Estimated by a model fitted to DFT

Q: What does ML-estimated r²SCAN+rVV10 give for ScSe(100) on top of Sc2S3(001) (remark: this method failed a lab check: work of separation)?
A: The work per unit area to separate the interface into two free surfaces is 0.77 J/m².

Q: What does ML-estimated r²SCAN+rVV10 give for Ti5Si3(10-11) on top of MnPt(110)?
A: The work per unit area to separate the interface into two free surfaces is 3.8 J/m².

Task: estimate the ML-estimated r²SCAN+rVV10 result for Fm-3m LiF(100) on Fd-3m Ag2MoO4(110).
Answer: work per unit area to separate the interface into two free surfaces 0.44 J/m²

Q: What does ML-estimated r²SCAN+rVV10 give for HfIr3(111) on top of KCuO2(110) (remark: this method failed a lab check: work of separation)?
A: The work per unit area to separate the interface into two free surfaces is 1.72 J/m².

Task: estimate the ML-estimated r²SCAN+rVV10 result for Co2MnAl(110) on top of ZnAl2S4(110) (remark: this method failed a lab check: work of separation).
Answer: work per unit area to separate the interface into two free surfaces 1.42 J/m²

Q: What does ML-estimated r²SCAN+rVV10 give for NbSe2(0001) on top of NbIr(100)?
A: The work per unit area to separate the interface into two free surfaces is 2.84 J/m².

Task: estimate the ML-estimated r²SCAN+rVV10 result for Ti2AlN(0001) on top of hexagonal BN(0001) (remark: this method failed a lab check: work of separation).
Answer: work per unit area to separate the interface into two free surfaces 0.9 J/m²

Task: estimate the ML-estimated r²SCAN+rVV10 result for a film of CuZn(110) on Pt-terminated PtCoO2(0001) (remark: this method has passed no lab check, and failed one on pairs that react).
Answer: reversible work per unit area to separate the interface into two free surfaces 4.76 J/m²

Q: What does ML-estimated r²SCAN+rVV10 give for Y3Ge4(001) on top of hexagonal CdSe(10-10) (remark: this method failed a lab check: work of separation)?
A: The work per unit area to separate the interface into two free surfaces is 1.02 J/m².

Task: estimate the ML-estimated r²SCAN+rVV10 result for I4/mmm Pt2Si(100) on Pa-3 CuS2(110).
Answer: work per unit area to separate the interface into two free surfaces 1.51 J/m²

Q: What does ML-estimated r²SCAN+rVV10 give for Ti5Si3(0001) on top of CdF2(111) (remark: this method failed a lab check: work of separation)?
A: The work per unit area to separate the interface into two free surfaces is 1.92 J/m².

Task: estimate the ML-estimated r²SCAN+rVV10 result for I-4 Zr3Te(101) on Pnnm RuSb2(010) (remark: this method failed a lab check: work of separation).
Answer: work per unit area to separate the interface into two free surfaces 2.48 J/m²

Q: What does ML-estimated r²SCAN+rVV10 give for Fm-3m ScB12(111) on Fm-3m Na2Te(111) (remark: this method failed a lab check: work of separation)?
A: The work per unit area to separate the interface into two free surfaces is 0.61 J/m².

Q: What does ML-estimated r²SCAN+rVV10 give for HfRu(110) on top of ZrSe3(001) (remark: this method failed a lab check: work of separation)?
A: The work per unit area to separate the interface into two free surfaces is 2.04 J/m².

Task: estimate the ML-estimated r²SCAN+rVV10 result for P63/mmc C(0001) on I4/mmm RbAgO(110) (remark: this method failed a lab check: work of separation).
Answer: work per unit area to separate the interface into two free surfaces 0.31 J/m²

Q: What does ML-estimated r²SCAN+rVV10 give for AlN(10-10) on top of Sm2O2Se(01-11)?
A: The work per unit area to separate the interface into two free surfaces is 1.43 J/m².